Machine-learning estimates, not calculations

According to surrogate hybrid DFT (HSE06), Hf migration by the vacancy mechanism in Ge (space group Fd-3m) (diamond-cubic, on Ge's site, paired with a vacancy of Ge, charge +1) has a migration barrier of 1.81 eV.